Compound	Method	Remark	Mass density [g/cm^3]
a-Zn0.45In0.31Ga0.24O1.275	ML-r2SCAN+rVV10	a learned potential made the glass	6.0